Surrogate-model predictions

CdTe (F-43m), vanadium migration by the interstitial mechanism, zinc-blende, charge 0
functional: ML-predicted r2SCAN
migration barrier: 0.62 eV